Machine-learning estimates, not calculations

silicon, interstitial Cl next to interstitial Co / surrogate HSE06 / binding energy (attraction positive) for Cl_i(+1) + Co_i(+1) → Cl_i–Co_i(+2) 0.01 eV
orthorhombic Si2N2O, nearest-neighbour pair of Ta occupying one Si site and substitutional Al on the Si site / ML-predicted HSE06 / binding energy in the neutral charge state 4.43 eV
beta-Ga2O3 (space group C2/m), complex of I in place of one O atom and Ta in place of one Ga atom / surrogate HSE06 / stabilization energy of the pair in I_O(+3) + Ta_Ga(+2) → I_O–Ta_Ga(+5) -1.5 eV
hexagonal GaN, Cu on the Ga site paired with La substituting for Ga / surrogate HSE06 / binding energy of the -1 complex 0.29 eV
Hf0.5Zr0.5O2 in hafnia's polar orthorhombic form, with Hf and Zr in alternate (001) planes, one Sc atom in place of a host Hf atom and interstitial O on neighbouring sites / ML-estimated HSE06 / stabilization energy of the pair in Sc_Hf(0) + O_i(+2) → Sc_Hf–O_i(+2) 0.73 eV
monoclinic HfO2, Cu_i interstitial beside sodium replacing a hafnium atom / ML-predicted HSE06 / binding energy (attraction positive) for Na_Hf(-3) + Cu_i(+2) → Na_Hf–Cu_i(-1) 2.31 eV
3C-SiC, complex formed by an interstitial Cl atom and a vanadium dopant on a Si site / surrogate DFT-HSE06 / E_b (n-type limit, E_F = E_c, positive if bound) 1.25 eV
zinc-blende GaAs, Na on the Ga sublattice and the Ga-on-As substitution on neighbouring sites / estimated HSE06 / fixed-charge binding energy for Ga_As(0) + Na_Ga(-2) → Ga_As–Na_Ga(-2) 0.54 eV
2H-WS2 (space group P63/mmc), tungsten at a sulfur site next to a Co_i interstitial / surrogate HSE06 / binding energy, neutral complex from neutral partners 0.77 eV
cassiterite (SnO2), strontium at a tin site next to a hydrogen atom at an interstitial site / estimated HSE06 / binding energy associated with Sr_Sn(-1) + H_i(+1) → Sr_Sn–H_i(0) 1.08 eV
quartz (SiO2) (space group P3221), Sn-on-Si substitution in the first coordination shell of the K interstitial / ML-predicted HSE06 / binding energy for Sn_Si(0) + K_i(+1) → Sn_Si–K_i(+1) 0.22 eV
bixbyite In2O3, nearest-neighbor pair of Mg on the In site and an As atom occupying an O site / surrogate HSE06 / charge-conserving binding energy for As_O(+3) + Mg_In(-1) → As_O–Mg_In(+2) 2.3 eV